| Formula | Symmetry | Case | Functional | Remark | Result |
|---|---|---|---|---|---|
| (001) AgIn6MgSb4 surface | I4/mmm, No. 139 | - | ML-r²SCAN | - | specific surface energy 0.34 J m-2 |
| HfSnF8 | Cmmm | F migration by the vacancy mechanism, charge: -1, path: the easiest | ML-r2SCAN on a learned potential's paths | - | E_mig 0.44 eV |
| AlFO4Zn3 | I4/mcm, No. 140 | - | ML-r²SCAN | - | electron effective mass m* 0.33 m0 |
| Ru(10-10)/1L-GaTe contact | - | - | ML-r2SCAN+rVV10 with HSE06 band edges | this method failed a lab check | electron Schottky barrier 0.83 eV |
| BiSmTe3 | R3m, No. 160 | - | ML-r2SCAN+rVV10 | - | bulk modulus B 30.2 GPa |
| HgSe2Zn | Pna21, No. 33 | - | ML-GW (G0W0@r2SCAN) | - | predicted energy gap 1.07 eV |
| Ag2HfSe3 | C2/m | - | ML-r²SCAN | - | electron effective mass m* 0.90 m0 |
| Er2Fe12P7 | Cmmm | (131) surface | ML-r²SCAN | - | specific surface energy 1.55 J m-2 |
| Sc3CS2 | P-3m1 | (01-11) surface | ML-RPBE | - | DFT-RPBE adsorption energy E_ads of N -0.66 eV |
| Nd2PtS | Cmcm, No. 63 | - | ML-r²SCAN | - | E_form -1.74 eV/atom |
| Y3Ni2Sn3Ir2Pd2Rh2 | P-62m | - | ML-r²SCAN | - | E_form -0.67 eV/atom |
| interface of InAs with Al0.9375Ga0.0625Sb, strained to InP (001) | - | - | ML-HSE06 + SOC | this method failed a lab check | VBM of the first layer relative to the second layer -0.35 eV |
| Hf | P63/mmc, No. 194 | Co at infinite dilution | ML-r²SCAN | - | enthalpy of solution from the pure element 1.07 eV |
| La2PdPt | Fm-3m | - | ML-r²SCAN | - | modulus of rigidity 20.8 GPa |
| Y4GeAsTe2 | P2/m | - | ML-r²SCAN | - | predicted energy gap 0.00 eV |
| LaRh2/Cd2SeTe(110) metal-semiconductor junction | - | - | ML-r²SCAN | - | γ_int -0.30 J m-2 |